Surrogate-model predictions (not first-principles results).

| Compound | Symmetry | Case | Theory | Result |
|---|---|---|---|---|
| TaTi4Ir5 | P4/m | - | ML-r2SCAN meta-GGA | absolute spin polarisation at the Fermi level 3.9 % |
| Ru₂O₂(CO₃) | Cm, monoclinic | - | ML-r²SCAN+rVV10 | m*_DOS,h 3.82 m0 |
| Sc2RhSn8 | P4/mmm | - | ML-r2SCAN meta-GGA | hyperbolic bandwidth 0.000 eV |
| Li₃AlH₆ | Pba2, orthorhombic | - | ML-r2SCAN meta-GGA | m_e* (DOS) 0.87 m0 |
| C₂H₇O₂N₃ | P-1, triclinic | - | ML-r²SCAN+rVV10 | Debye temperature T_D 426 K |
| Ba₂PdH₂ | I4/mmm, tetragonal | - | ML-r2SCAN meta-GGA | Debye temperature T_D 190 K |
| LaPd₃Zn₂ | P-3m1, trigonal | - | ML-r2SCAN meta-GGA | figure of merit ρλ along the optimal transport axis 13.3 ×10⁻¹⁶ Ω m² |
| AlMoO₄ | C2/m, monoclinic | (201) slab | ML-r²SCAN+U | predicted band gap energy at the crystal face 0.92 eV |
| BaSr4HfO(PO4)4 | P4212 | - | ML-r2SCAN meta-GGA | m_h* (ab plane) 22.1 m0 |
| Mn₂InGa | Pmmn, orthorhombic | - | ML-r2SCAN meta-GGA | energy of cohesion 3.05 eV atom⁻¹ |
| CsRh4Ge3 | P4/nmm | - | ML-r²SCAN+rVV10 | total DOS at the Fermi energy 0.358 per eV per atom |
| Sc5C | C2/m | (20-1) surface | ML-r2SCAN meta-GGA | mean of the two principal surface stresses (tension positive) 0.61 N/m |
| Zn₂SnSiAs₄ | I-4, tetragonal | chlorine interstitial | ML-r²SCAN, against HSE06's band edges | deepest defect energy level (above the VBM or below the CBM, whichever is closer) 0.455 eV |
| Nb2Zn4Co3Sn2Pd18 | R-3m | - | ML-r2SCAN meta-GGA | lowest Drude plasma frequency 1.99 eV |
| SrCaFe2N3 | P31m | - | ML-r2SCAN meta-GGA | imaginary part of the interband dielectric function at 5 eV 4.47 |
| Al6(BO3)5F3 | P63/m | - | ML-r2SCAN meta-GGA | RI 1.635 |